{"compound": "As2BaHfNi2", "space_group": "P-3m1", "method": "ML-r2SCAN", "imaginary part of the interband dielectric function at 1.5 eV": 14}
{"compound": "Ca2NSrTa", "space_group": "P4/mmm", "method": "ML-r2SCAN+rVV10", "imaginary part of the interband dielectric function at 1.5 eV": 12}
{"compound": "Ni7W", "space_group": "P-6m2", "method": "ML-r2SCAN", "imaginary part of the interband dielectric function at 1.5 eV": 42}
{"compound": "C7Ca2Hf6LiMg2S3", "space_group": "P4_2/nnm", "method": "ML-r2SCAN", "imaginary part of the interband dielectric function at 1.5 eV": 5.2}